Calculated results with some random noise added

diamond cubic Si, empty Si lattice site paired with C on the Si sublattice at nearest-neighbour distance by approximate HSE06 → E_B (neutral) -0.29 eV